Surrogate-model predictions (not first-principles results):

Crystal	Theory	Remark	Work per unit area to separate the interface into two free surfaces [J/m2]
tetragonal Ga2AsP(112) [zincblende (110)]/tetragonal BaO2(001) interface	ML-r2SCAN+rVV10	this method failed a lab check	0.5
cubic ThGe(100)/orthorhombic Sb2S3(100) interface	ML-r2SCAN+rVV10	this method failed a lab check	1.0